These calculated values have been blurred a little, so none is exact.

For a N-for-O substitution adjacent to a N-for-O substitution in α-Al2O3 (R-3c), we find the approximate HSE06 hybrid DFT (0/1-) defect level below the bottom of the conduction band to be 4.08 eV.
According to approximate HSE06 hybrid DFT, the (0/1-) defect level below the bottom of the conduction band for a N-for-O substitution adjacent to a Ta-for-Hf substitution in monoclinic ordered Hf0.5Zr0.5O2 (Pc, ordered alloy) equals about 0.41 eV.
Approximate HSE06 hybrid DFT predicts the (4-/5-) defect level below the bottom of the conduction band for a C-for-Al substitution adjacent to a Mg-for-Al substitution in corundum (Al2O3) (remark: C_Al–Mg_Al(-4) has rearranged away from the named sites; the host may rearrange around C_Al–Mg_Al(-4); C_Al–Mg_Al(-4) may not be converged; C_Al–Mg_Al(-5) has rearranged away from the named sites; the host may rearrange around C_Al–Mg_Al(-5); some electrons of C_Al–Mg_Al(-5) may be the host's own; C_Al–Mg_Al(-5) may not be converged) to be 0.22 eV.
The value we adopt for the approximate HSE06 hybrid DFT (0/1-) defect level below the bottom of the conduction band of a F-for-O substitution adjacent to a Zr-for-Sc substitution in cubic Sc2O3 (Ia-3) is about 0.10 eV.
Approximate HSE06 hybrid DFT | a Be-for-Ga substitution adjacent to a Ca-for-Ga substitution in wurtzite GaN (P6_3mc) (remark: the host may rearrange around Be_Ga–Ca_Ga(+1)) | (1+/0) defect level below the bottom of the conduction band | 3.07 eV
Density functional theory with approximate HSE06 hybrid DFT puts the (1-/2-) defect level below the bottom of the conduction band for a C-for-O substitution in alpha-Al2O3 (R-3c) at about 2.96 eV.
For a F-for-O substitution adjacent to a Zr vacancy in m-ZrO2 (remark: the host may rearrange around F_O–v_Zr(0); F_O–v_Zr can rearrange into a lower defect), the (0/3-) defect level below the bottom of the conduction band at the approximate HSE06 hybrid DFT level of theory is about 3.3 eV.
Our approximate HSE06 hybrid DFT estimate of the (1-/2-) defect level below the bottom of the conduction band for a Ga-for-Hf substitution adjacent to an O vacancy in monoclinic ordered Hf0.5Zr0.5O2 (Pc, ordered alloy) is about 0.6 eV.
For Zr on Sc's site next to Zr on Sc's site in cubic Sc2O3 (Ia-3), the (1-/2-) defect level below the bottom of the conduction band expected from approximate HSE06 hybrid DFT is 0.07 eV.
For the (0/1-) defect level below the bottom of the conduction band for a La-for-Hf substitution adjacent to a N-for-O substitution in zircon-type HfSiO4, the approximate HSE06 hybrid DFT value is about 5.1 eV.
